Output of a DFT surrogate for possibly hypothetical materials (not first-principles results).

Within ML-r2SCAN+U, BaHgCrF<sub>7</sub> (P2<sub>1</sub>/c, #14) is found to have a second-order elastic constant C<sub>12</sub> of 45 GPa.

Within ML-r2SCAN+U, CaNiCrSeO<sub>6</sub> (Pc, #7) is found to have a second-order elastic constant C<sub>12</sub> of 88 GPa.

Within ML-r2SCAN+U, Ca<sub>2</sub>YCoNiO<sub>7</sub> (P2<sub>1</sub>/c, #14) is found to have a second-order elastic constant C<sub>12</sub> of 116 GPa.

Within ML-r2SCAN+U, AgCrW2O8 (C2/c) is found to have a second-order elastic constant C<sub>12</sub> of 95 GPa.

Within ML-r²SCAN, SrMg5Ir2 (Immm) is found to have a second-order elastic constant C<sub>12</sub> of 39 GPa.

Sc<sub>10</sub>Ge<sub>3</sub>As<sub>3</sub> (P-62m, #189) was studied in ML-r2SCAN+rVV10, where its second-order elastic constant C<sub>12</sub> equals 62 GPa.

ErSnSi (P-62m) was studied in ML-r²SCAN, where its second-order elastic constant C<sub>12</sub> equals 54 GPa.

La2Ga3NiAl4 (P-4m2) was studied in ML-r²SCAN, where its second-order elastic constant C<sub>12</sub> equals 50 GPa.

Ca<sub>4</sub>Zn<sub>2</sub>Bi<sub>3</sub>Sb<sub>3</sub>O<sub>18</sub> (P1, #1) was studied in ML-r²SCAN, where its second-order elastic constant C<sub>12</sub> equals 73 GPa.

MnAgYPt (Pmmm, #47) was studied in ML-r²SCAN, where its second-order elastic constant C<sub>12</sub> equals 86 GPa.

Sr<sub>2</sub>RhZn<sub>5</sub> (I4mm, #107) was studied in ML-r²SCAN, where its second-order elastic constant C<sub>12</sub> equals 27 GPa.

Within ML-r²SCAN, HoMn4Al8 (I4/mmm) is found to have a second-order elastic constant C<sub>12</sub> of 25 GPa.

Within ML-r²SCAN, ThOsB4 (P-42c) is found to have a second-order elastic constant C<sub>12</sub> of 134 GPa.

Within ML-r²SCAN, Ti<sub>6</sub>ZnBi<sub>2</sub> (P-62m, #189) is found to have a second-order elastic constant C<sub>12</sub> of 81 GPa.

Y3SnTe2 (P-3m1) was studied in ML-r2SCAN+rVV10, where its second-order elastic constant C<sub>12</sub> equals 31 GPa.

TiCuAl<sub>2</sub> (P4/mmm, #123) was studied in ML-r²SCAN, where its second-order elastic constant C<sub>12</sub> equals 85 GPa.

CaSe<sub>3</sub>Ag<sub>2</sub> (P6/mmm, #191) was studied in ML-r²SCAN, where its second-order elastic constant C<sub>12</sub> equals 46 GPa.

Sb<sub>3</sub>FeAl<sub>3</sub>Be<sub>2</sub> (P-62m, #189) was studied in ML-r²SCAN, where its second-order elastic constant C<sub>12</sub> equals 49 GPa.

K2Fe(SeO3)2 (R-3m) was studied in ML-r2SCAN+U, where its second-order elastic constant C<sub>12</sub> equals 58 GPa.

LaGa<sub>5</sub>In (I-4m2, #119) was studied in ML-r²SCAN, where its second-order elastic constant C<sub>12</sub> equals 51 GPa.

Within ML-r²SCAN, Na<sub>6</sub>Sc<sub>3</sub>In<sub>5</sub>C<sub>3</sub>O<sub>9</sub> (Pnma, #62) is found to have a second-order elastic constant C<sub>12</sub> of 54 GPa.

Within ML-r2SCAN+U, MnCr(PO<sub>4</sub>)<sub>2</sub> (P2<sub>1</sub>/m, #11) is found to have a second-order elastic constant C<sub>12</sub> of 26 GPa.

Within ML-r²SCAN, BaCaAlZn<sub>3</sub>Pd<sub>2</sub> (P3m1, #156) is found to have a second-order elastic constant C<sub>12</sub> of 55 GPa.

Within ML-r²SCAN, Hf<sub>3</sub>Tl<sub>2</sub>Zn<sub>3</sub>C<sub>2</sub>N<sub>2</sub> (Fd-3m, #227) is found to have a second-order elastic constant C<sub>12</sub> of 86 GPa.

Within ML-r²SCAN, CaAl<sub>2</sub>SnO<sub>6</sub> (Amm2, #38) is found to have a second-order elastic constant C<sub>12</sub> of 116 GPa.

Within ML-r²SCAN, KUO<sub>2</sub>(BO<sub>3</sub>) (P2<sub>1</sub>/c, #14) is found to have a second-order elastic constant C<sub>12</sub> of 32 GPa.

Within ML-r2SCAN+U, SnAl<sub>2</sub>O<sub>4</sub> (Fd-3m, #227) is found to have a second-order elastic constant C<sub>12</sub> of 146 GPa.

Within ML-r²SCAN, NdFeB4Ru3 (P42/n) is found to have a second-order elastic constant C<sub>12</sub> of 148 GPa.

Sr3GdTi4O12 (Pm) was studied in ML-r2SCAN+U, where its second-order elastic constant C<sub>12</sub> equals 120 GPa.

Within ML-r²SCAN, SrMnCo<sub>6</sub>Sb<sub>2</sub>N<sub>3</sub> (P2<sub>1</sub>/c, #14) is found to have a second-order elastic constant C<sub>12</sub> of 74 GPa.

Within ML-r²SCAN, Co<sub>2</sub>RhNb<sub>3</sub> (P4/mmm, #123) is found to have a second-order elastic constant C<sub>12</sub> of 149 GPa.

Within ML-r²SCAN, NiCr3S6 (R-3) is found to have a second-order elastic constant C<sub>12</sub> of 40 GPa.